Estimated by a model fitted to DFT

## LiGa(111) on top of AcH2(111)
ML-r2SCAN+rVV10 results
work of separation: 1.2 J/m²

## Cu2CdSiTe4(110) on top of AlInAs2(100) [zincblende (110)]
ML-r2SCAN+rVV10 results
work of separation: 0.8 J/m²

## Pm-3m KMgF3(100) on P4/nmm BiOCl(001)
ML-r2SCAN+rVV10 results
work of separation: 0.4 J/m²

## HfB12(110) on top of SrSb2O6(10-11)
ML-r2SCAN+rVV10 results
remark: this method failed a lab check: work of separation
work of separation: 2.9 J/m²

## ZrB12(100) on top of Cu3Au(100)
ML-r2SCAN+rVV10 results
work of separation: 3.8 J/m²

## YPt3(110) on top of AuI(001)
ML-r2SCAN+rVV10 results
remark: this method failed a lab check: work of separation
work of separation: 1.1 J/m²

## NdB3O6(10-1) on top of LaOF(001)
ML-r2SCAN+rVV10 results
work of separation: 1.1 J/m²

## BaSnO3(100) on top of KErS2(10-14)
ML-r2SCAN+rVV10 results
work of separation: 1.7 J/m²

## P-31c Ti6O(0001) on Fddd Ag2SeO4(001)
ML-r2SCAN+rVV10 results
remark: this method failed a lab check: work of separation
work of separation: 6.6 J/m²

## cubic C(100) on top of CaPdF6(11-20)
ML-r2SCAN+rVV10 results
work of separation: 2 J/m²

## Mo2N(001) on top of AgAlSe2(101)
ML-r2SCAN+rVV10 results
remark: this method failed a lab check: work of separation
work of separation: 1.6 J/m²

## NbP(103) on top of KNdS2(10-11)
ML-r2SCAN+rVV10 results
remark: this method failed a lab check: work of separation
work of separation: 0.5 J/m²